Estimated by a model fitted to DFT

Within surrogate DFT-HSE06, Zn on Zr's site next to interstitial F in monoclinic ZrO2 [P21/c] (remark: shallow levels aren't counted) is found to have an E(0/-1) - E_VBM of 1.05 eV. The La(Hf)–V(Hf) complex in HfO2 [Pca2_1] was studied in ML-DFT-HSE06 (remark: shallow levels aren't counted), where its E(-2/-3) - E_VBM equals 1.99 eV. Within surrogate DFT-HSE06, the Cl(O)–Li(i) complex in wurtzite BeO [P6_3mc] (remark: shallow levels aren't counted) is found to have an E(+2/0) - E_VBM of 6.92 eV. The Be(Zn)–V(Zn) complex in InGaZnO4 [P2/m] (alloy with ordered site occupancy) was studied in ML-estimated DFT-HSE06 (remark: shallow levels aren't counted), where its E(-1/-2) - E_VBM equals 1.33 eV. Within estimated DFT-HSE06, the B(Ga)–S(O) complex in β-Ga2O3 [C2/m] (remark: shallow levels aren't counted) is found to have an E(+2/0) - E_VBM of 1.75 eV. The Si(Sn)–Y(Sn) complex in rutile SnO2 [P4_2/mnm] was studied in estimated DFT-HSE06 (remark: shallow levels aren't counted), where its E(+1/0) - E_VBM equals 0.57 eV. Within ML-DFT-HSE06, the Re(W)–O(i) complex in tungstenite (WS2) [P6_3/mmc] (remark: shallow levels aren't counted) is found to have an E(+1/-1) - E_VBM of 0.73 eV. Within surrogate DFT-HSE06, the Cl(i)–Cu(i) complex in diamond cubic Si (remark: shallow levels aren't counted) is found to have an E(+2/+1) - E_VBM of 0.47 eV. Within ML-estimated DFT-HSE06, Al on Ge's site next to La on Ge's site in α-quartz GeO2 [P3121] (remark: shallow levels aren't counted) is found to have an E(-1/-2) - E_VBM of 3.24 eV. The Sn(Si)–Zn(Si) complex in 4H-SiC [P6_3mc] was studied in ML-estimated DFT-HSE06 (remark: shallow levels aren't counted), where its E(0/-1) - E_VBM equals 0.45 eV. Within ML-DFT-HSE06, the Li(Si)–Sn(Si) complex in alpha-quartz SiO2 [P3_221] (remark: shallow levels aren't counted) is found to have an E(+1/0) - E_VBM of 1.73 eV. Within ML-predicted DFT-HSE06, the Ge(Al)–P(N) complex in w-AlN (remark: shallow levels aren't counted) is found to have an E(+1/-1) - E_VBM of 4.58 eV. Within ML-DFT-HSE06, Be on In's site next to C on P's site in zinc-blende InP [F-43m] (remark: shallow levels aren't counted) is found to have an E(+2/+1) - E_VBM of 0.24 eV. Within ML-predicted DFT-HSE06, the C(As)–Ti(Al) complex in zinc-blende AlAs [F-43m] (remark: shallow levels aren't counted) is found to have an E(0/-1) - E_VBM of 1.4 eV. Within ML-DFT-HSE06, the As(S)–Be(Mo) complex in molybdenite (MoS2) [P6_3/mmc] (remark: shallow levels aren't counted) is found to have an E(-2/-3) - E_VBM of 1.2 eV. The Si(B)–F(i) complex in hexagonal BN was studied in estimated DFT-HSE06 (remark: shallow levels aren't counted), where its E(0/-2) - E_VBM equals 4.78 eV. The I(O)–Zn(Si) complex in sinoite (Si2N2O) was studied in ML-predicted DFT-HSE06 (remark: shallow levels aren't counted), where its E(0/-1) - E_VBM equals 1.92 eV. C on La's site next to interstitial Co in hexagonal La2O3 [P-3m1] was studied in surrogate DFT-HSE06 (remark: shallow levels aren't counted), where its E(0/-2) - E_VBM equals 3.79 eV. The Ag(Ga)–Li(Ga) complex in ZB GaAs was studied in ML-DFT-HSE06 (remark: shallow levels aren't counted), where its E(-2/-3) - E_VBM equals 0.79 eV. Within estimated DFT-HSE06, the C(Si)–Zn(Si) complex in β-Si3N4 [P6_3/m] (remark: shallow levels aren't counted) is found to have an E(-1/-2) - E_VBM of 1.97 eV. The V(Al)–Cu(i) complex in theta-Al2O3 [C2/m] was studied in ML-predicted DFT-HSE06 (remark: shallow levels aren't counted), where its E(0/-1) - E_VBM equals 2.77 eV. The C(Se)–C(Se) complex in sphalerite ZnSe was studied in ML-DFT-HSE06 (remark: shallow levels aren't counted), where its E(0/-2) - E_VBM equals 1.28 eV. Within estimated DFT-HSE06, Ag on Si's site next to interstitial Li in zinc-blende SiGe [F-43m] (an ordered alloy) (remark: shallow levels aren't counted) is found to have an E(0/-1) - E_VBM of 0.52 eV. Within surrogate DFT-HSE06, the La(Zn)–N(O) complex in wurtzite ZnO (remark: shallow levels aren't counted) is found to have an E(+3/+1) - E_VBM of 0.07 eV. S on O's site next to Sn on Al's site in rhombohedral LaAlO3 [R-3c] was studied in estimated DFT-HSE06 (remark: shallow levels aren't counted), where its E(+3/+1) - E_VBM equals 1.34 eV. The Ti(Ce)–H(i) complex in ceria (CeO2) [Fm-3m] was studied in ML-predicted DFT-HSE06 (remark: shallow levels aren't counted), where its E(0/-1) - E_VBM equals 3.35 eV. Within estimated DFT-HSE06, the Cl(N)–Sn(Ga) complex in wurtzite GaN (remark: shallow levels aren't counted) is found to have an E(+3/+1) - E_VBM of 2.13 eV. Within ML-DFT-HSE06, the S(C)–Cr(i) complex in cubic diamond (C) (remark: shallow levels aren't counted) is found to have an E(+1/0) - E_VBM of 3.18 eV. Within surrogate DFT-HSE06, As on Y's site next to interstitial F in cubic Y2O3 [Ia-3] (remark: shallow levels aren't counted) is found to have an E(-1/-3) - E_VBM of 4.5 eV. Within ML-DFT-HSE06, the Be(Zr)–La(Zr) complex in HfZrO4 [Pc] (alloy with ordered site occupancy) (remark: shallow levels aren't counted) is found to have an E(0/-1) - E_VBM of 0.98 eV. Within ML-DFT-HSE06, the F(O)–Zn(Mg) complex in MgO [Fm-3m] (remark: shallow levels aren't counted) is found to have an E(0/-1) - E_VBM of 6.42 eV. Within ML-estimated DFT-HSE06, the Mo(Sc)–Te(O) complex in cubic Sc2O3 [Ia-3] (remark: shallow levels aren't counted) is found to have an E(-2/-3) - E_VBM of 5.59 eV.